At the ML-hybrid DFT (HSE06) level, Ge5TeSe4 (Pm) shows an electronic part of the relative permittivity (εel) of 22.1.
According to ML-hybrid DFT (HSE06), Ca2PbSiO4I2 (P-1) has a predicted electronic band gap of 4.51 eV.
At the ML-r2SCAN with HSE06 band edges level, substitutional Sn on the In site (Sn_In) in In2BaO4 (P21/m, #11) (defect formation energy minimized over growth conditions) (remark: further charges may be stable) shows a formation energy with the Fermi level at midgap of -0.70 eV.
At the ML-DFT (r2SCAN) level, GaO (Imm2, #44) (remark: without LO-TO splitting) shows an ω_max(Γ) of 643 1/cm.
At the ML-r2SCAN with HSE06 band edges level, a Cu monovacancy (V_Cu) in stannite CdCu2GeS4 (remark: further charges may be stable) shows a (0/-) CTL above the VBM of 0.05 eV.
According to ML-DFT (r2SCAN), Eu2AsO7C (P21/m, #11) has an ωp of 0.27 eV.
According to ML-r2SCAN with HSE06's shift, amorphous Ti86Si14 oxide (remark: a learned potential made the glass; this method failed a lab check) has a predicted Tauc-plot optical bandgap of 4.09 eV.
At the ML-r2SCAN+rVV10 with HSE06 band edges level, monolayer MoS2 on ZrC(100) (remark: this method failed a lab check) shows an n-SBH of 0.17 eV.